Estimated by a model fitted to DFT

Formula  Method  Remark  Work of separation [J/m²]
Pnma PtSi(101) on I4/mcm W2B(101)  estimated r²SCAN+rVV10  -  3.85
Rb3AuO(110) covered by P(010)  estimated r²SCAN+rVV10  -  0.39
Pm-3m HoMg(110) on Fm-3m BaF2(111)  estimated r²SCAN+rVV10  this method failed a lab check: work of separation  0.73
BAs(111)A covered by PtTe2(0001)  estimated r²SCAN+rVV10  this method failed a lab check: work of separation  0.45
PtTe(0001) covered by TiSi2(021) [Cmcm]  estimated r²SCAN+rVV10  -  0.88
RbTbSe2(10-14) covered by SrMg2Sb2(0001)  estimated r²SCAN+rVV10  -  0.67
SnO2(101) covered by Ni3Si(111)  estimated r²SCAN+rVV10  this method failed a lab check: work of separation  2.06
Pb(001) on MoO2(010) (tugarinovite structure)  estimated r²SCAN+rVV10  this method has passed no lab check, and failed one on pairs that react  0.63